Machine-learning estimates, not calculations

| compound | functional | remark | work of separation [J m⁻²] |
|---|---|---|---|
| P6_3/mmc Hf3Al3C5 (0001)/Fddd titanium digermanide (010) interface | estimated r2SCAN+rVV10 | - | 2.34 |
| Cmcm chromium monoboride (111)/P4/nmm strontium hydride chloride (001) interface | estimated r2SCAN+rVV10 | this method failed a lab check: work of separation | 0.44 |
| P-43m copper niobium selenide (110)/Pm-3m scandium fluoride (110) interface | estimated r2SCAN+rVV10 | - | 0.56 |
| P-43m Cu3NbSe4(100) on P4/nmm ThOS(001) | estimated r2SCAN+rVV10 | - | 0.84 |